At the ML-r2SCAN level, the (20-1) monoclinic Sr3ZnIn3 surface [C2/m] shows a tensile surface stress τ averaged over in-plane directions of 0.38 N/m. At the ML-r²SCAN+rVV10 level, the (010) orthorhombic SrYAgSe3 surface [Cmcm] shows a tensile surface stress τ averaged over in-plane directions of -0.68 N/m. At the ML-r2SCAN level, the (100) cubic ordered W0.75Mo0.25 surface [Pm-3n] shows a tensile surface stress τ averaged over in-plane directions of 3.65 N/m. According to ML-r2SCAN, the (10-11) hexagonal MgZnSi surface [P6_3/mmc] has a tensile surface stress τ averaged over in-plane directions of 0.41 N/m.